{"formula": "Ca2HfSnN4", "sg": "P2/m", "xc": "ML-r2SCAN+rVV10", "mean lattice thermal conductivity with one isotope of each element at 300 K by the Boltzmann equation in r2SCAN [W/(m K)]": 9.7}
{"formula": "K2P2O5F2", "sg": "P21, #4", "xc": "ML-r2SCAN and r2SCAN+rVV10", "static dielectric constant": 4.79}
{"formula": "BaSr4SnGe3O13", "sg": "Pmmn, #59", "xc": "ML-r2SCAN", "mean lattice thermal conductivity with one isotope of each element at 300 K by the Boltzmann equation in r2SCAN [W/(m K)]": 1.98}
{"formula": "ordered AlCd0.5Hg0.5Se0.5S1.5(001) slab", "sg": "P1, #1", "xc": "ML-r2SCAN", "ionization energy [eV]": 6.10}
{"formula": "Zr2Co3Al(111) slab", "sg": "P4332, #212", "xc": "ML-r2SCAN", "work function [eV]": 3.44}
{"formula": "amorphous niobium titanium oxide (Nb0.78Ti0.22O2.39)", "xc": "ML-r2SCAN", "remark": "a learned potential made the glass", "static dielectric constant": 25.9}
{"formula": "SrPt2Al9", "sg": "P6/mmm, #191", "xc": "ML-r2SCAN", "phonon-limited resistivity at 300 K [μΩ cm]": 24.1}
{"formula": "Sm3Au3Bi4", "sg": "I-43d", "case": "Mg on Sm's site", "xc": "ML-HSE06", "remark": "further charges may be stable; 4f levels left out", "transition level above valence band (0/-1) [eV]": 0.01}
{"formula": "MnFePd6", "sg": "P4/mmm", "case": "(112) surface", "xc": "ML-RPBE", "adsorption energy of N by RPBE [eV]": 0.57}
{"formula": "amorphous Hf70Ge15Nb15 oxide", "xc": "ML-r2SCAN+rVV10", "remark": "a learned potential made the glass", "density [g/cm³]": 7.85}
{"formula": "Ba6PdAg3", "sg": "P21/c", "xc": "ML-r2SCAN", "phonon-limited resistivity at 300 K [μΩ cm]": 119}
{"formula": "ordered Rb0.5Li0.5GdS2(111) slab", "sg": "Cmcm, #63", "case": "from the bulk band edges", "xc": "ML-r2SCAN", "ionization energy [eV]": 5.06}
{"formula": "CaLa2Te3", "sg": "P-3m1, #164", "xc": "ML-r2SCAN+rVV10", "predicted band gap [eV]": 0.00}
{"formula": "Sc5Pt2Au2", "sg": "Cmce, #64", "xc": "ML-r2SCAN", "formation energy [eV/atom]": -0.98}
{"formula": "ThIrGe(10-10) slab", "sg": "P63/mmc, #194", "xc": "ML-r2SCAN", "surface energy [J/m2]": 1.62}
{"formula": "ordered Hg0.2Mg0.8Te", "sg": "P3m1, #156", "case": "substitutional chlorine on the tellurium site (Cl(Te))", "xc": "an ML model of the study of a defect (r2SCAN+rVV10, against HSE06's band edges, with one trapped carrier's self-interaction removed)", "remark": "further charges may be stable", "defect's formation energy in mid-gap, under the growth that favours it [eV]": 0.72}